Neural-network predictions for materials that may not exist (not first-principles results)

Formula & Space group & System & Theory & Remark & Result \\
\hline
LaSb/a-ZrO$_2$ gate stack & - & - & ML-r²SCAN & a learned potential made the glass; this method failed a lab check & effective work function 3.56 eV \\
Ga3 Ge1 & P$\bar{4}$m2, #115 & Ge_Ga + Ga_Ge antisite pair, charge: 0 & ML-r²SCAN & - & energy to exchange two nearby atoms 0.17 eV \\
Ac2 Rb10 S20 Sn3 & P6$_3$mc, #186 & - & ML-r²SCAN+rVV10 & without LO-TO splitting & highest zone-center phonon 464 cm-1 \\
O1 P1 Y1 Zn1 & R$\bar{3}$m, #166 & neutral O monovacancy, O-rich & ML-r²SCAN & - & formation energy 6.50 eV \\
F8 Ga2 Ra1 & C2/m, #12 & - & ML-r²SCAN & - & hole mass 7.1 m_e \\
Au$_5$Sn on a ZnO(000$\bar{1}$) substrate & - & - & ML-r²SCAN & - & interface energy 0.53 J/m² \\
Na2SnNb3O8F & Cm & - & ML-r²SCAN & - & shear modulus 66 GPa \\
As1 Cu2 Ga1 O6 & P1, #1 & - & ML-r²SCAN+U & without LO-TO splitting & highest zone-center phonon 727 cm-1 \\
As6 Ti5 Zr1 (131) surface & C2/m, #12 & - & ML-r²SCAN & - & work function 3.99 eV \\
Hf1 La1 O6 Sb1 & P$\bar{1}$, #2 & - & ML-HSE06 & - & estimated band gap 5.20 eV \\
Pr2ZnZrO6 & P-1 & - & ML-r²SCAN+rVV10 & 4f levels left out & estimated band gap 4.10 eV \\
amorphous Pt60Zr40 oxynitride with 79% N & - & - & ML-r²SCAN+rVV10 & a learned potential made the glass & density 8.55 g/cm³ \\
In0.25Al0.75Sb/In0.0625Ga0.9375Sb on AlSb(001) & - & - & ML-HSE06+SOC & this method failed a lab check & electron barrier from the first layer into the second -0.65 eV \\
HfZn$_2$ on an O-terminated diamond(001) substrate & - & - & ML-r²SCAN & - & interface energy -4.42 J/m² \\
amorphous Ba$_{26}$Si$_{19.6}$O$_{32.6}$N$_{21.7}$ & - & - & ML-r²SCAN+rVV10 & a learned potential made the glass & density 4.68 g/cm³ \\
Ce1 Cs1 Te6 Th1 & Amm2, #38 & - & ML-HSE06 & - & estimated band gap 0.00 eV \\
Li1 S3 Ta1 & C2/m, #12 & - & ML-r²SCAN & - & formation energy -1.23 eV/atom \\
interface of Ga$_{0.8125}$In$_{0.1875}$As with Ga$_{0.375}$In$_{0.625}$As, (110) orientation, at the in-plane lattice constant of InP & - & - & ML-HSE06+SOC & this method failed a lab check & hole barrier from the first layer into the second 0.04 eV \\
2L-V$_2$Se$_3$ & - & - & ML-r²SCAN+rVV10 & this method failed a lab check & work of separation 0.344 J/m² \\
interface of ZnTe$_{0.625}$S$_{0.375}$ with In$_{0.5}$Ga$_{0.5}$As$_{0.1875}$P$_{0.8125}$, (001) orientation, at the in-plane lattice constant of In$_{0.5}$Al$_{0.5}$As & - & - & ML-HSE06+SOC & this method failed a lab check & hole barrier from the first layer into the second -0.05 eV \\
Bi1 Ga1 O3 & R3c, #161 & at 300 K & ML-r²SCAN & - & isotopically pure lattice thermal conductivity 3.8 W/(m K) \\
amorphous Al-B-Si-Co (37 at.% B, 8 at.% Si and 6 at.% Co, balance Al) & - & - & ML-r²SCAN & a learned potential made the glass & formation energy 0.01 eV/atom \\
Mo1 Ta1 Ti1 W2 & Immm, #71 & - & ML-r²SCAN & - & estimated band gap 0.00 eV \\
amorphous Ga24Si28Se48 & - & - & ML-HSE06 & a learned potential made the glass & estimated gap without tail states 2.30 eV \\
O24 Ti11 Zr1 & Cm, #8 & migration of the Zr vacancy, ion charge: 2, path: the easiest & ML-HSE06 on a learned potential's paths & - & migration barrier 2.12 eV \\
P4/nmm TmOI(001) on Pnma MoO3(100) & - & - & ML-r²SCAN+rVV10 with HSE06 band edges & 4f levels left out & valence offset (film less substrate) 2.64 eV \\
face-centered cubic Ag(111) on a cubic OsSi(100) substrate & - & - & ML-r²SCAN+rVV10 with HSE06 band edges & this method failed a lab check & electron barrier 0.69 eV \\
P4 S1 & Cmc2$_1$, #36 & - & ML-HSEsol & without LO-TO splitting & highest zone-center phonon 546 cm-1 \\
ordered In$_{0.2}$Ga$_{0.8}$S & Pnnm, #58 & - & ML-r²SCAN+rVV10 & - & electron effective mass 0.56 m_e \\
interface of In$_{0.75}$Ga$_{0.25}$As$_{0.5}$Sb$_{0.5}$ with Ga$_{0.4375}$In$_{0.5625}$As, (110) orientation, at the in-plane lattice constant of In$_{0.625}$Al$_{0.375}$As & - & - & ML-HSE06+SOC & this method failed a lab check & hole barrier from the first layer into the second 0.64 eV \\
Ba3 S2 Se1 (011) surface & Immm, #71 & - & ML-r²SCAN & - & surface energy 0.56 J/m2 \\
Hf1 In1 La2 N1 O5 (110) surface & Cmc2$_1$, #36 & - & ML-r²SCAN & - & surface energy 1.03 J/m2 \\